A fitted model's guesses for known or invented materials (not first-principles results)

1. WSi₂ (110)/1L-SnS contact: ML-r²SCAN+rVV10 unrelaxed work of separation 1.51 J/m²
2. Zr₂Ru₂GaBi (I4̄2d, no. 122), (001) surface, from the bulk band edges: ML-r²SCAN ionization potential 4.02 eV
3. LiHoGe (P-62m): ML-GGA-PBEsol resistivity at 300 K 64 μΩ cm
4. tetragonal TiAl (001)/tetragonal BaAl₂Te₄ (100): ML-r²SCAN+rVV10 (remark: this method failed a lab check) work of separation 1.96 J/m²
5. orthorhombic BaZnF₄ (010)/trigonal Te (101̄0): ML-r²SCAN+rVV10 with HSE06 band edges valence offset (film less substrate) -4.38 eV
6. amorphous Si13S87: ML-r²SCAN+D3 (remark: a learned potential made the glass) estimated gap without tail states 2.65 eV
7. Dy₃HfBO₈ (Pnma, no. 62), at T = 300 K: ML-r²SCAN isotopically pure lattice thermal conductivity 3.5 W/(m K)
8. Al₁₇Ni₁₈Rh (Fmm2, no. 42): ML-r²SCAN, quasi-harmonic to first order mean linear thermal expansion at 300 K by r2SCAN 11.0 10⁻⁶/K